Compound	Space group	Functional	Bulk modulus B0 [GPa]
BaPbMo2O8	Fdd2	ML-r2SCAN+rVV10	54
KAcTh2Te4	R-3m	ML-DFT (r2SCAN)	42.9
Ag6SnF12	R-3	ML-r2SCAN+rVV10	62
KMg9ZnGa3As6N4	P-1	ML-DFT (PBEsol)	63
Ti5CoGa4	P4/mmm	ML-DFT (r2SCAN)	129
Nd16H12MnO8	P-1	ML-r2SCAN+rVV10	82
LaThMg4Pd10	I4/mmm	ML-DFT (r2SCAN)	114
SrY3Pt8	I-4	ML-DFT (r2SCAN)	153
Cs2K7TiAl3Co4	I4/mmm	ML-DFT (r2SCAN)	11.4
ZnGa3Sb4	R-3m	ML-r2SCAN+rVV10	54
SrMg5Al2Ag5	Imm2	ML-DFT (r2SCAN)	60
HgRu4O10	P-6	ML-DFT (r2SCAN)	180